formula & method & interface energy [J/m²] \\
\hline
AlGaAs2(110)/Ti2Ga3 interface & ML-DFT (r2SCAN) & 0.9 \\
CaGe2 on β-Ga2O3(-201) & ML-DFT (r2SCAN) & -2.7 \\
InP(110)/Ni3B interface & ML-DFT (r2SCAN) & 0.8 \\
diamond(001)/Pd3Sn interface & ML-DFT (r2SCAN) & 4.7 \\
InGaP2(001)/ScNi2 interface & ML-DFT (r2SCAN) & -0.4 \\
ScSe on GaN(0001) & ML-DFT (r2SCAN) & -0.3 \\
4H-SiC(000-1)/PdGa interface & ML-DFT (r2SCAN) & 1.8 \\
Si(001)/ZrIr3 interface & ML-DFT (r2SCAN) & -0.2 \\
F-terminated diamond(111)/Zr3Si2 interface & ML-DFT (r2SCAN) & -4.0 \\
Ga2AsP(110)/HfB2 interface & ML-DFT (r2SCAN) & 1.7 \\
GaSb(110)/TiB2 interface & ML-DFT (r2SCAN) & 2.1 \\
YRh on AlP(001) & ML-DFT (r2SCAN) & 0.0 \\
MgIn on ZnO(10-10) & ML-DFT (r2SCAN) & -3.1 \\
SiGe(001)/CuS interface & ML-DFT (r2SCAN) & 0.2 \\
LaRu2 on GaSb(001) & ML-DFT (r2SCAN) & -1.2 \\
Ge(111)/ZrAg interface & ML-DFT (r2SCAN) & -0.8 \\
Ge(111)/Ta2AlC interface & ML-DFT (r2SCAN) & 0.6 \\
β-Ga2O3(100)/C49-TiSi2 interface & ML-DFT (r2SCAN) & -1.6 \\
c-BN(001)/InP3 interface & ML-DFT (r2SCAN) & 4.2 \\
ScPt on Ga2AsP(001) & ML-DFT (r2SCAN) & 0.4 \\
AlN(10-10)/PdSn3 interface & ML-DFT (r2SCAN) & 1.9 \\
AlGaN2(000-1)/VSb2 interface & ML-DFT (r2SCAN) & 1.7 \\
ScIr on 3C-SiC(110) & ML-DFT (r2SCAN) & 1.6 \\
AlN(10-10)/YCu5 interface & ML-DFT (r2SCAN) & 1.4 \\
Si(001)/MgGa2 interface & ML-DFT (r2SCAN) & 0.8 \\
La3In on InGaP2(001) & ML-DFT (r2SCAN) & -2.4 \\
6H-SiC(000-1)/Y5Ge3 interface & ML-DFT (r2SCAN) & 1.6 \\
AlP(110)/IrSi interface & ML-DFT (r2SCAN) & 1.4 \\
In2AsP(001)/ZrNi3 interface & ML-DFT (r2SCAN) & 0.4 \\
GaSb(001)/ZrAs interface & ML-DFT (r2SCAN) & 0.8 \\
CdS(000-1)/RhPb2 interface & ML-DFT (r2SCAN) & 0.3 \\
Ba on GaN(0001) & ML-DFT (r2SCAN) & 0.9 \\